{"compound": "Na4Ga3Ti3O12Cl", "space_group": "I-42d", "method": "ML-r²SCAN and HSE06", "static dielectric constant": 6.2}
{"compound": "CrF3", "space_group": "C2/m, No. 12", "method": "ML-r²SCAN+U+rVV10 and HSE06", "static dielectric constant": 4.6}
{"compound": "YBSb2S6", "space_group": "P21, No. 4", "method": "ML-r²SCAN+rVV10", "static dielectric constant": 19}
{"compound": "Ce2ZrSc6Be3N12", "space_group": "Cmcm, No. 63", "method": "ML-r2SCAN", "static dielectric constant": 45}
{"compound": "SrTiGe3O9", "space_group": "P-6c2, No. 188", "method": "ML-r2SCAN", "static dielectric constant": 13}
{"compound": "BaCr2GaSbSe7", "space_group": "P21/m", "method": "ML-r²SCAN and PBEsol+U", "static dielectric constant": 21}
{"compound": "LiInSn2Se6", "space_group": "Cc, No. 9", "method": "ML-HSEsol", "static dielectric constant": 9}
{"compound": "MgCd3InSbTe7", "space_group": "P1, No. 1", "method": "ML-r²SCAN and HSE06", "static dielectric constant": 14}
{"compound": "LaY3Zr2Se10", "space_group": "Pnma, No. 62", "method": "ML-r2SCAN", "static dielectric constant": 23}
{"compound": "LiZn(SO4)F", "space_group": "P-1", "method": "ML-r²SCAN+U and HSE06", "static dielectric constant": 7}
{"compound": "CaSiP2", "space_group": "I-42d", "method": "ML-r2SCAN", "static dielectric constant": 18}
{"compound": "PmY15O24", "space_group": "C2, No. 5", "method": "ML-r2SCAN", "static dielectric constant": 13}
{"compound": "Sc11Y5O24", "space_group": "C2, No. 5", "method": "ML-r2SCAN", "static dielectric constant": 16}
{"compound": "Bi12Sb4Se3S21", "space_group": "R3, No. 146", "method": "ML-r²SCAN and r²SCAN+rVV10", "static dielectric constant": 51}
{"compound": "KAl3(WO4)2(OH)6", "space_group": "R-3m, No. 166", "method": "ML-r2SCAN", "static dielectric constant": 6.2}
{"compound": "C8H16Au2N8Zn", "space_group": "C2/m, No. 12", "method": "ML-r²SCAN and r²SCAN+rVV10", "static dielectric constant": 4.9}
{"compound": "Zn4BeSe5", "space_group": "I-4, No. 82", "method": "ML-r²SCAN and r²SCAN+rVV10", "static dielectric constant": 9}
{"compound": "Rh2CrSbO7", "space_group": "Imma, No. 74", "method": "ML-r²SCAN+U and HSE06", "static dielectric constant": 11}
{"compound": "Rb2SeBr6", "space_group": "Fm-3m, No. 225", "method": "ML-r²SCAN and r²SCAN+rVV10", "static dielectric constant": 8}
{"compound": "Zn4(P2Se6)3", "space_group": "C2/m, No. 12", "method": "ML-r²SCAN and r²SCAN+rVV10", "static dielectric constant": 9}
{"compound": "Gd4Lu2SiB8O23", "space_group": "I-42m, No. 121", "method": "ML-r2SCAN", "static dielectric constant": 12}
{"compound": "Cu2MnZrS4", "space_group": "I-42m, No. 121", "method": "ML-r²SCAN and r²SCAN+rVV10", "static dielectric constant": 10}
{"compound": "YLu3Al2O9", "space_group": "P4/n, No. 85", "method": "ML-PBE0", "static dielectric constant": 17}
{"compound": "C3H9IN6O", "space_group": "P-1", "method": "ML-r²SCAN and r²SCAN+rVV10", "static dielectric constant": 4.6}